These calculated values have been blurred a little, so none is exact

1. monoclinic HfO2 [P21/c], Nb on Hf's site next to a vacancy of O: approximate HSE06 ε(2−/3−) − Ev 5.64 eV
2. diamond-cubic C [Fd-3m], W_i migration, q=0: approximate r²SCAN ΔEm for 3D migration 3.75 eV
3. 4H-SiC [P63mc], vacancy of Si next to interstitial O: approximate HSE06 (remark: v_Si–O_i(0) can rearrange into a lower defect; v_Si–O_i can rearrange into a lower defect; v_Si can rearrange into a lower defect) pairing energy (EF = Ev + Eg/2, positive = bound) 2.57 eV
4. wurtzite GaN, aluminum incorporated on the gallium sublattice complexed with a fluorine interstitial defect: approximate HSE06 (remark: Al_Ga–F_i can rearrange into a lower defect; F_i can rearrange into a lower defect) pairing energy (Al_Ga^× + F_i^• -> (Al_Ga-F_i)^•, positive = bound) 0.83 eV
5. alpha-Al2O3, zinc incorporated on the aluminum sublattice complexed with a hydrogen interstitial defect: approximate HSE06 pairing energy (Zn_Al′ + H_i′ -> (Zn_Al-H_i)′′, positive = bound) -0.14 eV
6. ordered Hf0.5Zr0.5O2 [Pc], aluminum incorporated on the zirconium sublattice complexed with aluminum incorporated on the zirconium sublattice, alloy in an ordered configuration: approximate HSE06 (remark: the host may rearrange around Al_Zr–Al_Zr(0)) pairing energy (Al_Zr^× + Al_Zr^× -> (Al_Zr-Al_Zr)^×, positive = bound) 2 eV
7. β-Ga2O3 [C2/m], As_i migration, q=+3: approximate HSE06 barrier to migration in the [0 1 0] direction 0.59 eV
8. tetragonal ZrO2 [P42/nmc], diffusion of the F_O-V_O complex, q=+3: approximate r²SCAN (remark: The guest and the vacancy have formal charges of one sign, so they may repel, and be kept together only by the definition) migration barrier in the (0 0 1) plane 0 eV
9. periclase (MgO), nitrogen incorporated on the oxygen sublattice complexed with an oxygen vacancy: approximate HSE06 pairing energy (N_O′ + V_O^•• -> (N_O-V_O)^•, positive = bound) 1.58 eV
10. zinc-blende GaP [F-43m], cadmium incorporated on the gallium sublattice complexed with zinc incorporated on the gallium sublattice: approximate HSE06 ε(−/2−) − Ev 0.8 eV
11. zinc-blende GaAs [F-43m], diffusion of the Ge_Ga-V_Ga complex, q=-2: approximate r²SCAN ΔEm for 3D migration 1.87 eV
12. wurtzite AlN, magnesium incorporated on the aluminum sublattice complexed with an aluminum vacancy: approximate HSE06 (remark: Mg_Al–v_Al can rearrange into a lower defect; v_Al can rearrange into a lower defect) pairing energy (Mg_Al′ + V_Al′′ -> (Mg_Al-V_Al)′′′, positive = bound) -0.84 eV